Properties predicted by machine learning for possibly hypothetical materials

According to ML-r2SCAN, Cs2Mg2O3 (P2_1) has an electron band mass of 0.40 m_0. According to ML-r2SCAN, Na2HgGeS4 (C222) has an electron band mass of 0.33 m_0. According to ML-r²SCAN+rVV10, RbK3Ag2As2 (Pm) has an electron band mass of 0.37 m_0. At the ML-r²SCAN+rVV10 level, BaCa2S3 (Immm) shows an electron band mass of 0.45 m_0.